At the ML-HSE06 hybrid DFT level, a N_S center in Au2Al2SeS3 in #5 (remark: further charges may be stable) shows a transition level above valence band (0/-1) of 0.51 eV. At the ML-HSE06 with spin–orbit coupling level, the MgSe0.8125S0.1875/InAs heterojunction, pseudomorphic on InP(001) (remark: this method failed a lab check) shows a hole barrier from the first layer into the second of -1.96 eV.